Approximate values: calculated results with some random noise added.

Note that the approximate r2SCAN+rVV10 with HSE06 band edges hole barrier for Pm-3m LaPd3(100) on R-3m AgInO2(01-12) (remark: this method failed a lab check: a barrier's change between two metals on one substrate) is 2.5 eV.
Turning to the W_{Hf}-Ca_{Hf} associate in m-HfO2 (remark: the host may rearrange around Ca_Hf–W_Hf(+2)), the approximate DFT-r2SCAN transition level above valence band (+2/0) amounts to about -0.15 eV.
For the Si_{Y}-N_{O} associate in cubic Y2O3 (Ia-3, cubic), the binding energy (positive if they attract) (N_O(-1) + Si_Y(-1) → N_O–Si_Y(-2)) at the approximate DFT-HSE06 level of theory is 0.36 eV.
The value we adopt for the approximate DFT-r2SCAN partition energy (inside In0.25Ga0.75As less inside GaAs) of Cd_Ga or Cd_In at the In0.25Ga0.75As/GaAs(001) interface (1.56 x 10^14 cm^-2) is -0.34 eV.
The short answer is that the approximate DFT-HSE06 migration barrier (in all three dimensions) for As_{i} diffusion in wurtzite BeO (P63mc, hexagonal, q = -1) is 0.19 eV.
Applied to N in place of Ge or Si at the interface of Ge on Si(110) (1.59×10¹⁴ per cm²) (remark: another sort of site lies lower), approximate DFT-HSE06 gives the segregation energy (from the interior of Si) as about -0.12 eV.
Method: approximate PBE0; property: binding energy (positive if they attract) (Al_Zr(0) + Ca_Zr(0) → Al_Zr–Ca_Zr(0)); structure: the Ca_{Zr}-Al_{Zr} associate in monoclinic ZrO2 (remark: the host may rearrange around Al_Zr–Ca_Zr(0); the host may rearrange around Ca_Zr(0)); value: 1.1 eV.
The transition level below conduction band (+2/0) obtained with approximate DFT-HSE06 for the S_{O}-Ca_{Hf} associate in monoclinic HfO2 (P21/c, monoclinic) is 3.82 eV.
Density functional theory with approximate DFT-HSE06 puts the metastable transition level above valence band (-2/-3) for the V_{Zr}-Si_{Zr} associate in monoclinic ZrO2 (P21/c, monoclinic) at about 1.32 eV.
Approximate DFT-r2SCAN | the F_{i}-N_{O} associate in m-HfO2 (remark: N_O–F_i can rearrange into a lower defect; F_i can rearrange into a lower defect) | binding energy (positive if they attract) (N_O(-1) + F_i(-1) → N_O–F_i(-2)) | -0.1 eV
The approximate r2SCAN with HSE06 band edges data give the hole barrier for CdZnTe2(001) contacted by GdSi (remark: this method failed a lab check: a barrier's change between two contacts on one III–V crystal; this method failed a lab check: a barrier's change between two nitrides or other such compounds on Si or Ge; 4f levels left out) as about 1.3 eV.
Applied to the V_{C}-Sn_{C} associate in cubic diamond (C), approximate DFT-HSE06 gives the binding energy (positive if they attract) (Fermi level at mid-gap) as 9.72 eV.
In the case of largely disordered AlIr on amorphous ZrO2 with 2 O/nm² between them (remark: a learned potential made the glass; doubtful), the hole barrier from approximate r2SCAN with HSE06 band edges is 3.30 eV.
According to approximate r2SCAN+rVV10 with HSE06 band edges, the conduction offset (film less substrate) for SrBi2O4(100)/cubic C(110) equals -2.4 eV.
The approximate r2SCAN (Ansatz, on a learned potential's structure, mesh ang: 32) value of the segregation energy per defect for a Σ19(331) CSL boundary in Rh with N solute in interstitial void 1 is -1.01 eV.
For the migration barrier (in all three dimensions) for B migration by the vacancy mechanism in Ge (Fd-3m, diamond-cubic, on Ge's site, paired with a vacancy of Ge, charge -1) (remark: At the lowest form or the saddle a carrier is only weakly bound, and spreads over much of the supercell), the approximate DFT-HSE06 value is 1.90 eV.
For reference, the approximate DFT-r2SCAN shift of the band offsets (GaAs less Ge) for the GaAs/Ge(110) heterojunction with C replacing an interfacial Ge atom (1.46 x 10^14 cm^-2) is about 0.0 eV.
